Rough figures, taken from calculations and perturbed at random

crystal; system; functional; remark; result
4H-SiC; F occupying one C site immediately neighbouring Ge on the Si sublattice; approximate HSE06; -; binding energy with pair and constituents neutral 0.47 eV
polar orthorhombic HfO2; nearest-neighbor pair of a H_i interstitial and a vacancy on the Hf site; approximate HSE06; "the host may rearrange around v_Hf–H_i(0); v_Hf(0) can rearrange into a lower defect; the host may rearrange around v_Hf(0); v_Hf can rearrange into a lower defect"; neutral-state association energy 5.48 eV